Properties predicted by machine learning for real and hypothetical materials.

With ML-r2SCAN and HSE06, we obtain for tetragonal Co1 Gd2 O5 Pt1 (P4/mbm) a n_max − n_min of 0.178.